Machine-learning estimates, not calculations

Bi (0001) coating on β-NaFeO2-type MgSiN2 (100) | estimated r²SCAN+rVV10 (remark: this method failed its lab check) | work of separation 0.63 J/m²